These calculated values have been blurred a little, so none is exact.

For interstitial F at the Si0.5Ge0.5/Si(111) interface (0.65·10¹⁴ at./cm²) (remark: the alloy is an ordered stand-in), the segregation energy from bulk Si0.5Ge0.5 at the approximate r²SCAN level of theory is 0.02 eV.
If approximate HSE06 is used for Si in place of Ga or In at the interface of In0.25Ga0.75As on GaAs(001) (1.56×10¹⁴ per cm²), the resulting segregation energy from bulk In0.25Ga0.75As is about 0.11 eV.
Approximate r²SCAN | the Si0.75Ge0.25/Si(001) heterostructure with an interfacial Ge or Si atom replaced by Pb (0.84·10¹⁴ at./cm²) (remark: the alloy is an ordered stand-in) | segregation energy from bulk Si0.75Ge0.25 | 0.03 eV
Approximate r²SCAN puts the energy of segregation from the silicon interior to the interface for Se_Ge or Se_Si at the Ge/Si(110) interface (1.59·10¹⁴ at./cm²) at about -0.08 eV.
Question: For Br_i at the Ge/Si(110) heterointerface (1.59·10¹⁴ at./cm²) (remark: another sort of site lies lower), what is the energy of segregation from the silicon interior to the interface in approximate HSE06? Answer: -0.24 eV.
